Surrogate-model predictions

Within ML-estimated r2SCAN+rVV10, the hexagonal holmium(10$\bar{1}$1)/hexagonal thulium(10$\bar{1}$0) interface is found to have a work of separation of 2.22 J/m².